Estimated by a model fitted to DFT

A pair made of substitutional C on the N site and vanadium at an interstitial site in β-Si₃N₄ [P6₃/m] was studied in ML-predicted HSE, where its binding energy (positive if they attract) (Fermi level at the conduction band's bottom) equals -0.37 eV.
A pair made of substitutional F on the O site and substitutional Se on the O site in sinoite (Si₂N₂O) was studied in surrogate HSE, where its binding energy (positive if they attract) (F_O(-1) + Se_O(0) → F_O–Se_O(-1)) equals 0.48 eV.
A pair made of substitutional Ga on the Ge site and F at an interstitial site in rutile GeO₂ [P4₂/mnm] was studied in surrogate HSE, where its binding energy (positive if they attract) (Ga_Ge(0) + F_i(+1) → Ga_Ge–F_i(+1)) equals 0.6 eV.
Mn on Al's site next to Mn on Al's site in wurtzite AlN [P63mc] was studied in estimated HSE, where its binding energy (positive if they attract) (Mn_Al(0) + Mn_Al(0) → Mn_Al–Mn_Al(0)) equals 0.52 eV.
Within ML-predicted HSE, a pair made of substitutional Li on the Mg site and vanadium at an interstitial site in MgO is found to have a binding energy (positive if they attract) (Li_Mg(-1) + vanadium_i(+1) → Li_Mg–vanadium_i(0)) of 0.9 eV.
Within estimated HSE, a pair made of substitutional S and K at an interstitial site in Ge is found to have a binding energy (positive if they attract) (between neutral defects) of 0.7 eV.
Si on Ga's site next to interstitial Co in zinc-blende GaAs [F-43m] was studied in ML-estimated HSE, where its binding energy (positive if they attract) (Si_Ga(+1) + Co_i(+1) → Si_Ga–Co_i(+2)) equals -0.37 eV.
A pair made of substitutional Ag on the Si site and substitutional Sn on the Si site in α-quartz SiO₂ was studied in ML-predicted HSE, where its binding energy (positive if they attract) (Ag_Si(-1) + Sn_Si(0) → Ag_Si–Sn_Si(-1)) equals 0.55 eV.